At the ML-r²SCAN level, V9Cr4Sb6Pd9W12 (C2/m) shows a cohesive energy with SOC of 5.10 eV atom⁻¹.
At the ML-r²SCAN level, Ba6PtPdAu2 (R3) shows a cohesive energy with SOC of 3.46 eV atom⁻¹.
At the ML-r²SCAN level, Ta5Ti3Si3W5 (C2/m) shows a cohesive energy with SOC of 6.84 eV atom⁻¹.
According to ML-r²SCAN, ZnMg2TeO6 (Pm) has a cohesive energy with SOC of 4.38 eV atom⁻¹.
According to ML-r²SCAN, Sr2Pt4ZnAs3 (P-4m2) has a cohesive energy with SOC of 4.24 eV atom⁻¹.
At the ML-r²SCAN level, YCoSn2 (Cmcm) shows a cohesive energy with SOC of 4.10 eV atom⁻¹.
According to ML-r2SCAN+rVV10, Ba2Sn2As3P (C2) has a cohesive energy with SOC of 3.75 eV atom⁻¹.
At the ML-r2SCAN+rVV10 level, RhIrTe4 (Pm) shows a cohesive energy with SOC of 3.89 eV atom⁻¹.
According to ML-r²SCAN, In14GaLi (P4/mmm) has a cohesive energy with SOC of 2.22 eV atom⁻¹.
According to ML-r²SCAN, Zn6IrNi (P4/mmm) has a cohesive energy with SOC of 2.66 eV atom⁻¹.
According to ML-r²SCAN, ZrTaCo2 (P2_1/c) has a cohesive energy with SOC of 5.79 eV atom⁻¹.
According to ML-r²SCAN, Na2Ca2OsSe6 (I4/m) has a cohesive energy with SOC of 3.67 eV atom⁻¹.
At the ML-r2SCAN+rVV10 level, Ge5As2Te8 (C2/m) shows a cohesive energy with SOC of 2.92 eV atom⁻¹.
According to ML-r²SCAN, Nb3W4Mo (P4/mmm) has a cohesive energy with SOC of 6.95 eV atom⁻¹.
At the ML-r²SCAN level, Ta3Ti5Nb2Ga5O30 (P-31c) shows a cohesive energy with SOC of 6.34 eV atom⁻¹.
At the ML-r²SCAN level, Sc4Ru3Sn (R-3m) shows a cohesive energy with SOC of 5.29 eV atom⁻¹.
According to ML-r2SCAN+rVV10, C4H3RhI2N2 (P2_1/c) has a cohesive energy with SOC of 4.67 eV atom⁻¹.
At the ML-r2SCAN+rVV10 level, Cu4Hf3S8 (P4_332) shows a cohesive energy with SOC of 5.17 eV atom⁻¹.
According to ML-r2SCAN+rVV10, KTl2InCl6 (R32) has a cohesive energy with SOC of 2.97 eV atom⁻¹.
At the ML-r²SCAN level, CaZr2Pt3 (I41/acd) shows a cohesive energy with SOC of 5.82 eV atom⁻¹.
According to ML-r²SCAN, Ru4AlGa5 (P4/mmm) has a cohesive energy with SOC of 4.54 eV atom⁻¹.
According to ML-r²SCAN, LaYb2YTe (P6_3/m) has a cohesive energy with SOC of 3.64 eV atom⁻¹.
At the ML-r²SCAN level, La2CoNiSn4 (Pm) shows a cohesive energy with SOC of 4.22 eV atom⁻¹.
According to ML-r²SCAN, Ta14Bi7Te2Au9S4 (P-3m1) has a cohesive energy with SOC of 4.94 eV atom⁻¹.
At the ML-r²SCAN level, HfGeAu4 (P4/mmm) shows a cohesive energy with SOC of 4.29 eV atom⁻¹.
At the ML-r2SCAN+rVV10 level, Sr21Ca16Cu3Sb32 (C2/m) shows a cohesive energy with SOC of 3.56 eV atom⁻¹.
According to ML-r²SCAN, GaOs4S8 (F-43m) has a cohesive energy with SOC of 4.80 eV atom⁻¹.
According to ML-r2SCAN+rVV10, Rb6Ca8Tl2Si4Se3S (Pnma) has a cohesive energy with SOC of 3.27 eV atom⁻¹.
At the ML-r2SCAN+rVV10 level, CaAuBi (F-43m) shows a cohesive energy with SOC of 3.49 eV atom⁻¹.
At the ML-r2SCAN+rVV10 level, LaB4O6(OH)3 (P-1) shows a cohesive energy with SOC of 6.09 eV atom⁻¹.
At the ML-r2SCAN+rVV10 level, Bi2OTe2 (P4_322) shows a cohesive energy with SOC of 2.73 eV atom⁻¹.
At the ML-r2SCAN+rVV10 level, Te6H17Au3C16N14 (P-1) shows a cohesive energy with SOC of 4.52 eV atom⁻¹.